Properties predicted by machine learning (not simulated directly):

| Formula | Symmetry | Case | Functional | Formation energy of a pair of neighbouring anti-site defects [eV] |
|---|---|---|---|---|
| NbRh$_{2}$Pd | P4/mmm, tetragonal | Nb_Pd–Pd_Nb double antisite, charge: 0 | ML-r²SCAN | 1.3 |
| Ca$_{6}$YNiAg | Cmmm, orthorhombic | Ag_Ni–Ni_Ag double antisite, charge: 0 | ML-r²SCAN | 0.1 |